Surrogate-model predictions

Task: estimate the surrogate HSE06 result for the Mn_Al substitutional defect next to one Mo atom in place of a host Al atom in theta-Al2O3 (space group C2/m) (remark: shallow levels aren't counted).
Answer: transition level above valence band (+4/+3) 0.1 eV